# Learned estimates of DFT results for possibly hypothetical materials (not simulated directly)

Compound; Symmetry; Functional; Remark; Highest zone-center phonon [cm-1]
AlSiTe₃; P3̄1m; ML-r2SCAN+rVV10; without LO-TO splitting; 493
Ag2CdSnSe4; I-42m; ML-r2SCAN+rVV10; without LO-TO splitting; 230